Machine-learning estimates, not calculations

We ran surrogate HSE06 on the nearest-neighbour configuration of a single Ag atom replacing Si and the Sn_Ge substitutional defect in SiGe, ordered as zinc blende (the real alloy is random) and found that its fixed-charge binding energy (q = -1) is 0.2 eV.
When Mg on the Zn sublattice as a nearest neighbour of the Be-on-Zn substitution in wurtzite ZnO is calculated with ML-estimated HSE06, the binding energy of the 0 complex is -0.01 eV.